Neural-network predictions for possibly hypothetical materials (not first-principles results):

Within ML-r²SCAN+rVV10, a-B<sub>28.6</sub>Al<sub>6.7</sub>Si<sub>3.9</sub>O<sub>60.8</sub> (remark: a learned potential made the glass) is found to have a Young's modulus of 38.6 GPa.

Within ML-hybrid DFT (HSE06), La<sub>2</sub>Al<sub>2</sub>SbSeO<sub>3</sub>F (P-1, No. 2) is found to have a predicted electronic band gap of 1.81 eV.

Within ML-r²SCAN+rVV10, a-Si<sub>29.2</sub>Al<sub>6</sub>O<sub>59.6</sub>N<sub>5.2</sub> (remark: a learned potential made the glass) is found to have a Young's modulus of 85 GPa.

Ba3LaYS6 (R-3c) was studied in ML-r²SCAN+rVV10 (remark: without LO-TO splitting), where its top zone-centre optical mode equals 302 cm^-1.

Within ML-r²SCAN+rVV10, Cr(110) deposited on LiAlO<sub>2</sub>(100) (remark: this method failed a lab check) is found to have a work of separation of 0.86 J/m2.

Cs5IO6 (C2/m) was studied in ML-DFT (r2SCAN), where its hole eff. mass equals 7.9 m_0.

Within ML-r²SCAN+rVV10 with HSE06 band edges, Ca(111) on BeO(10−10) (wurtzite structure) is found to have an n-type barrier height of 3.90 eV.

Within ML-DFT (r2SCAN), a-(La<sub>0.47</sub>Al<sub>0.35</sub>Y<sub>0.18</sub>)<sub>2</sub>O<sub>3</sub> (remark: a learned potential made the glass) is found to have a zero-frequency dielectric constant of 18.7.

CaBi<sub>2</sub>Se<sub>4</sub> (Pm, No. 6) was studied in ML-DFT (r2SCAN), where its average linear thermal expansion coefficient at 300 K equals 14.6 ppm/°C.

the In<sub>0.0625</sub>Al<sub>0.625</sub>Ga<sub>0.3125</sub>N/Ga<sub>0.0625</sub>Al<sub>0.9375</sub>N interface, coherently strained to (0001)-oriented Al<sub>0.1875</sub>Ga<sub>0.8125</sub>N was studied in ML-HSE06+SOC (remark: this method failed a lab check), where its valence band offset E<sub>v</sub>(In<sub>0.0625</sub>Al<sub>0.625</sub>Ga<sub>0.3125</sub>N) − E<sub>v</sub>(Al<sub>0.9375</sub>Ga<sub>0.0625</sub>N) equals 0.17 eV.

Within ML-DFT (r2SCAN), Sc<sub>2</sub>CrGa<sub>3</sub> (P6<sub>3</sub>/mmc, No. 194) is found to have a free-carrier plasma frequency of 2.25 eV.

Y<sub>6</sub>InSe<sub>5</sub> (C2/m, No. 12) was studied in ML-r²SCAN+rVV10, where its free-carrier plasma frequency equals 3.93 eV.